Read every value below as a machine-learned estimate of what the stated method would give, not as a calculation or measurement. Some random noise has been added.

Turning to a pair of adjacent defects in germanium comprising a single Pd interstitial and Fe substituting for Ge (remark: all defects neutral), the ML-HSE06 defect-defect binding energy amounts to 1.4 eV.
Result for interstitial Mn where amorphous Ti0.6Zn0.4O1.6 meets SiGe(001) (remark: an idealized interface; a learned potential made the glass), ML-r2SCAN level, bulk-to-interface transfer energy (dopant energy at the best interface site minus that in the semiconductor): -0.45 eV.
In this work, the relaxed adhesion energy (work per area to split the interface, minimized over which surface keeps the impurity) for an interface holding 6.0e14 Cl atoms per square centimetre between La(001) and YF3(010) (β-YF3 structure) (remark: not checked against measurements) at the ML-r2SCAN level is about 0.31 J/m2.
Turning to a single Na interstitial in the interfacial region of C49-TiSi2/SiGe(110) (remark: an idealized interface), the ML-r2SCAN segregation energy (dopant energy at the best interface site minus that inside the semiconductor) amounts to -1.6 eV.
This section concerns a single As atom replacing Si at the plane of contact between CuAl and Si(001) (remark: an idealized interface), whose best-site segregation energy in ML-r2SCAN is -1.30 eV.
The ML-HSE06 functional places the neutral complex binding energy for the Sb_Ge substitutional defect immediately neighbouring the Mn_i defect in Ge at about 0.5 eV.
As for the Zr interstitial at the interface of Ge(110) with an overlayer of Zr5Si3 (remark: an idealized interface), the dopant segregation energy (positive if the dopant prefers the semiconductor interior to every interface site) with ML-r2SCAN comes out at -2.9 eV.
Our ML-r2SCAN estimate of the minimum segregation energy (interface minus semiconductor interior, at the most favourable site) for one Ru atom in an interstitial position at the buried interface of Zr2Si-covered Si(111) (remark: an idealized interface) is about -2.1 eV.
If ML-r2SCAN is used for an extra Co atom between lattice sites at the amorphous Al2Hf2O7/Si(001) interface (remark: an idealized interface; a learned potential made the glass), the resulting segregation energy is 0.0 eV.
Using ML-r2SCAN, we find that the relaxed work of separation for Bi(0001) on ZrO2(101) (tetragonal zirconia structure) with 2.57 ML of Cl trapped beneath the film (remark: not checked against measurements) is 0.0 J/m².
This section concerns a dopant-vacancy complex of composition BiGa2V in Si (Fd-3m), whose total association energy (energy released when the vacancy and all dopants come together, all species neutral) in ML-HSE06 is 4.8 eV.
At the ML-HSE06 level, the pair binding strength (energy by which the neutral pair lies below its separate neutral constituents) for an extra Ag atom between lattice sites immediately neighbouring substitutional Cr on the Al site in AlAs (F-43m) is 0.00 eV.
System: the Zn interstitial in the first coordination shell of Au at an interstitial site in Ge (Fd-3m); functional: ML-HSE06; defect binding energy (pair and separate parts all uncharged, positive means bound): 1.3 eV.
The ML-r2SCAN value of the work of separation after relaxation for a layer of Ir(001) on a substrate of rock salt-type TiN(001) with 3.7 atoms/nm² of Zr sandwiched between them (remark: not checked against measurements) is about 1.34 J/m².
